Machine-learning estimates, not calculations

## Ge, P_Ge–Li_Ge center
ML-estimated HSE06 hybrid DFT results
remark: shallow levels aren't counted
(0/2-) level relative to the valence band maximum: 0.3 eV

## β-Si₃N₄, Ta_Si–Al_Si center
estimated HSE06 hybrid DFT results
pair binding energy for neutral pair from neutral constituents (positive = bound): 3.88 eV

## baddeleyite-type HfO₂, W_Hf–Si_O center
surrogate HSE06 hybrid DFT results
pair binding energy for neutral pair from neutral constituents (positive = bound): 2.56 eV

## theta-Al₂O₃, vanadium interstitial adjacent to yttrium substituting for aluminum
ML-estimated HSE06 hybrid DFT results
pair binding energy for Y_Al⁰ + vanadiumᵢ⁻ → (Y_Al–vanadiumᵢ)⁻ (positive = bound): 0.75 eV

## HfZrO4 (Pc), interstitial Cr next to interstitial Cu, an ordered alloy
ML-predicted HSE06 hybrid DFT results
remark: shallow levels aren't counted
(-/2-) level relative to the valence band maximum: 5.07 eV

## rhombohedral LaAlO₃ (R-3c), Ta_Al–Li_Al center
surrogate HSE06 hybrid DFT results
pair binding energy for Li_Al²⁻ + Ta_Al²⁺ → (Li_Al–Ta_Al)⁰ (positive = bound): 0.84 eV

## β-SiC, Sb_C–Al_Si center
ML-HSE06 hybrid DFT results
pair binding energy for Fermi level in the middle of the gap (positive = bound): 0.61 eV

## zinc-blende BAs, copper hopping between interstitial positions, charge state +2
surrogate r2SCAN meta-GGA results
migration barrier: 1.28 eV

## α-quartz SiO₂ (P3₂21), Fe_Si–C_O center
surrogate HSE06 hybrid DFT results
pair binding energy for Fermi level in the middle of the gap (positive = bound): 0.93 eV

## GaN, Mnᵢ–Ca_Ga center
estimated HSE06 hybrid DFT results
remark: shallow levels aren't counted
(2+/+) level relative to the valence band maximum: 1.23 eV

## bixbyite In₂O₃ (Ia-3), Hf_In–Ca_In center
ML-predicted HSE06 hybrid DFT results
remark: shallow levels aren't counted
(+/0) level relative to the valence band maximum: 0.32 eV

## ZnSe, germanium hopping between interstitial positions, charge state +2
surrogate HSE06 hybrid DFT results
migration barrier: 0.93 eV

## Si, Crᵢ–Crᵢ center
ML-predicted HSE06 hybrid DFT results
remark: shallow levels aren't counted
(2+/+) level relative to the valence band maximum: 0.51 eV

## BN (F-43m), In on B's site next to Si on N's site
ML-HSE06 hybrid DFT results
pair binding energy for neutral pair from neutral constituents (positive = bound): 0.31 eV

## InGaZnO₄ (P2/m), Vac_Ga–S_O center, an ordered alloy
ML-predicted HSE06 hybrid DFT results
pair binding energy for S_O³⁺ + Vac_Ga⁰ → (S_O–Vac_Ga)³⁺ (positive = bound): 6.36 eV

## wurtzite AlN (P63mc), P on N's site next to interstitial O
surrogate HSE06 hybrid DFT results
pair binding energy for P_N³⁺ + Oᵢ⁺ → (P_N–Oᵢ)⁴⁺ (positive = bound): 2.75 eV